Machine-learning estimates, not calculations

formula	case	theory	remark	result
bixbyite In2O3	F interstitial paired with interstitial Ni at nearest-neighbour distance	ML-predicted HSE06	shallow levels aren't counted	transition level below conduction band (+2/+1) 2.41 eV
rutile GeO2	complex of lanthanum in place of one germanium atom and interstitial manganese	ML-predicted HSE06	shallow levels aren't counted	transition level below conduction band (+3/+2) 3.04 eV
hexagonal GaN	Na interstitial and the Cd-on-Ga substitution side by side	ML-HSE06	shallow levels aren't counted	CBM-referenced depth of ε(+1/0) 3.16 eV
α-quartz SiO2	Se on O's site next to a vacancy of O	estimated HSE06	shallow levels aren't counted	CBM-referenced depth of ε(-1/-2) 0.05 eV
beta-Ga2O3	nearest-neighbour pair of the Zn-on-Ga substitution and one Fe atom in an interstitial position	surrogate HSE06	shallow levels aren't counted	CBM-referenced depth of ε(+2/+1) 3.84 eV
α-Al2O3	1NN complex of Ge substituting for Al with the Ag-on-Al substitution	ML-predicted HSE06	shallow levels aren't counted	0/-1 level below the conduction band minimum 6.33 eV